Nb2Se(001)/AlP(110) stack; ML-r²SCAN+rVV10 (remark: this method failed a lab check); W_sep 0.83 J/m2